Machine-learning estimates, not calculations

## Sc₂O₃ (space group Ia3̄, No. 206), Ge diffusing interstitially, bixbyite, 2- charge state
surrogate DFT (r2SCAN) results
migration barrier: 1.48 eV

## TiSi₂ (space group Fddd, No. 70), diffusion of Si-site Be via Si vacancies, C54
estimated DFT (r2SCAN) results
migration barrier: 0.88 eV

## Al₅Y₃O₁₂ (space group Ia3̄d, No. 230), diffusion of O-site As via O vacancies, garnet, 1+ charge state
ML-estimated DFT (r2SCAN) results
migration barrier: 2.41 eV

## GaAs (space group F-43m), Fe migration by the vacancy mechanism, zinc-blende, on Ga's site, paired with a vacancy of Ga, charge +2
ML-predicted DFT (r2SCAN) results
migration barrier: 2.33 eV

## Al₂O₃ (space group C2/m, No. 12), Ge diffusing interstitially, θ-phase, 2- charge state
ML-DFT (r2SCAN) results
migration barrier: 0.7 eV

## TaLiO₃ (space group R3c, No. 161), Na diffusing interstitially, rhombohedral, 1+ charge state
ML-DFT (r2SCAN) results
migration barrier: 1.32 eV

## TiO₂ (space group I4₁/amd, No. 141), F diffusing interstitially, anatase, 1+ charge state
ML-estimated DFT (r2SCAN) results
migration barrier: 1.58 eV

## CoSi2 (space group Fm-3m), P migration by the vacancy mechanism, fluorite-type, on Co's site, paired with a vacancy of Co
ML-predicted DFT (r2SCAN) results
migration barrier: 3.01 eV

## Si2N2O (space group Cmc21), Cl migration by the vacancy mechanism, orthorhombic, on N's site, paired with a vacancy of N, charge +3
surrogate hybrid DFT (HSE06) results
migration barrier: 4.53 eV

## MgO (space group Fm3̄m, No. 225), P diffusing interstitially, rock-salt, 5+ charge state
estimated DFT (r2SCAN) results
migration barrier: 3.23 eV

## GeO₂ (space group P4₂/mnm, No. 136), Cd diffusing interstitially, rutile, 2+ charge state
ML-DFT (r2SCAN) results
migration barrier: 0.23 eV

## In₂O₃ (space group Ia3̄, No. 206), H diffusing interstitially, bixbyite, 1+ charge state
ML-hybrid DFT (HSE06) results
migration barrier: 1 eV

## ZrHfO₄ (space group Pc, No. 7), Fe diffusing interstitially, ordered ferroelectric, 1+ charge state
ML-predicted hybrid DFT (HSE06) results
migration barrier: 1.98 eV

## Ir (space group Fm3̄m, No. 225), diffusion of Ir-site K via Ir vacancies, fcc
surrogate DFT (r2SCAN) results
migration barrier: 2.68 eV

## NiSi₂ (space group Fm3̄m, No. 225), diffusion of Si-site Mn via Si vacancies, fluorite-type
estimated DFT (r2SCAN) results
migration barrier: 1.91 eV

## Ga2O3 (space group C2/m), Pd migration by the interstitial mechanism, β-phase, charge 0
surrogate DFT (r2SCAN) results
migration barrier: 0.33 eV